Machine-learning estimates, not calculations

{"compound": "tetragonal W5Si3(101) on a monoclinic TaSb2(10-1) substrate", "method": "surrogate r2SCAN+rVV10", "work of separation [J/m²]": 2.36}
{"compound": "hexagonal Ho(0001) on a rhombohedral BaTiF6(11-20) substrate", "method": "surrogate r2SCAN+rVV10", "remark": "this method failed a lab check: work of separation", "work of separation [J/m²]": 1.86}
{"compound": "Heusler Co2FeSi(111) on a cubic PtAl(111) substrate", "method": "surrogate r2SCAN+rVV10", "work of separation [J/m²]": 4.49}
{"compound": "fcc Al(110) on an orthorhombic Si2CN4(100) substrate", "method": "surrogate r2SCAN+rVV10", "remark": "this method failed a lab check: work of separation", "work of separation [J/m²]": 1.37}
{"compound": "CsCl-type SmRh(110) on a hexagonal YB2(10-11) substrate", "method": "surrogate r2SCAN+rVV10", "work of separation [J/m²]": 2.66}
{"compound": "L12 VRh3(100) on a cubic Ba3SnO(100) substrate", "method": "surrogate r2SCAN+rVV10", "work of separation [J/m²]": 2.48}
{"compound": "P4132 Mo3Al2C(110) on R-3c AlF3(10-14)", "method": "surrogate r2SCAN+rVV10", "remark": "this method failed a lab check: work of separation", "work of separation [J/m²]": 1.07}
{"compound": "fcc Co(100) on a tetragonal Ba2ZrO4(001) substrate", "method": "surrogate r2SCAN+rVV10", "remark": "this method failed a lab check: work of separation", "work of separation [J/m²]": 0.74}
{"compound": "orthorhombic Ag3Sn(100) on a γ′-Cu3Al(100) substrate", "method": "surrogate r2SCAN+rVV10", "work of separation [J/m²]": 2.14}
{"compound": "cubic LuPd(100) on a cubic PtSn2(111) substrate", "method": "surrogate r2SCAN+rVV10", "work of separation [J/m²]": 2.43}
{"compound": "orthorhombic NiSi(001) on a cubic BeS(110) substrate", "method": "surrogate r2SCAN+rVV10", "remark": "this method failed a lab check: work of separation", "work of separation [J/m²]": 1.34}
{"compound": "fcc Ag(111) on a rhombohedral BiI3(0001) substrate", "method": "surrogate r2SCAN+rVV10", "remark": "this method failed a lab check: work of separation", "work of separation [J/m²]": 0.45}
{"compound": "anatase-type TiO2(101)/CuZn(110) interface", "method": "surrogate r2SCAN+rVV10", "remark": "this method failed a lab check: a work of adhesion's change between two substrates", "work of separation [J/m²]": 0.76}
{"compound": "trigonal HfS2(0001) on a tetragonal Cu2HgSiTe4(103) substrate", "method": "surrogate r2SCAN+rVV10", "work of separation [J/m²]": 0.28}
{"compound": "Cmcm NbB(001) on Fm-3m K2PdCl6(111)", "method": "surrogate r2SCAN+rVV10", "remark": "this method failed a lab check: work of separation", "work of separation [J/m²]": 1.74}
{"compound": "Pm-3m LaSn3(100) on Fm-3m CeO2(111)", "method": "surrogate r2SCAN+rVV10", "remark": "this method failed a lab check: work of separation", "work of separation [J/m²]": 1.6}
{"compound": "TaC(110)/Al(001) interface", "method": "surrogate r2SCAN+rVV10", "remark": "this method has passed no lab check, and failed one on pairs that react", "work of separation [J/m²]": 3.51}
{"compound": "rhombohedral YOF(0001) on a trigonal MgBe2N2(0001) substrate", "method": "surrogate r2SCAN+rVV10", "work of separation [J/m²]": 0.49}
{"compound": "zinc-blende AlSb(100) on a rhombohedral CuAlO2(11-20) substrate", "method": "surrogate r2SCAN+rVV10", "work of separation [J/m²]": 1.15}
{"compound": "Ta(110) on Ta3N5(011) (pseudobrookite structure)", "method": "surrogate r2SCAN+rVV10", "remark": "this method failed its lab check", "work of separation [J/m²]": 2.94}
{"compound": "P63/mmc TiSe(10-10) on Pm-3m LuPd(100)", "method": "surrogate r2SCAN+rVV10", "work of separation [J/m²]": 2.23}
{"compound": "cubic ZrB12(100) on an orthorhombic BaI2(100) substrate", "method": "surrogate r2SCAN+rVV10", "remark": "this method failed a lab check: work of separation", "work of separation [J/m²]": 0.53}
{"compound": "C15 YNi2(111) on a cubic GaP(111)B substrate", "method": "surrogate r2SCAN+rVV10", "remark": "this method failed a lab check: work of separation", "work of separation [J/m²]": 3.42}
{"compound": "P-6m2 TaN(10-10) on Imma BaAg2(011)", "method": "surrogate r2SCAN+rVV10", "work of separation [J/m²]": 1.33}
{"compound": "delafossite PtCoO2(01-12) on an orthorhombic Ag2SiO3(010) substrate", "method": "surrogate r2SCAN+rVV10", "remark": "this method failed a lab check: work of separation", "work of separation [J/m²]": 1.18}
{"compound": "P63/mcm Hf5Ge3(10-11) on P-3m1 Ni2In3(0001)", "method": "surrogate r2SCAN+rVV10", "work of separation [J/m²]": 2.46}
{"compound": "Pm-3n Cr3Si(100) on Pnma NiSi(001)", "method": "surrogate r2SCAN+rVV10", "work of separation [J/m²]": 3.97}
{"compound": "fcc Rh(100) on a hexagonal ZrNi3(10-10) substrate", "method": "surrogate r2SCAN+rVV10", "work of separation [J/m²]": 5.26}
{"compound": "NiSi(011)/Ca(001) interface", "method": "surrogate r2SCAN+rVV10", "remark": "this method has passed no lab check, and failed one on pairs that react", "work of separation [J/m²]": 2.36}
{"compound": "orthorhombic Sc2Te3(001) on a monoclinic As2S3(010) substrate", "method": "surrogate r2SCAN+rVV10", "work of separation [J/m²]": 0.41}
{"compound": "bcc Mo(110) on a rock-salt KF(100) substrate", "method": "surrogate r2SCAN+rVV10", "remark": "this method failed a lab check: work of separation", "work of separation [J/m²]": 0.39}
{"compound": "P6/mmm MgB2(0001) on Immm CsS(011)", "method": "surrogate r2SCAN+rVV10", "remark": "this method failed a lab check: work of separation", "work of separation [J/m²]": 0.58}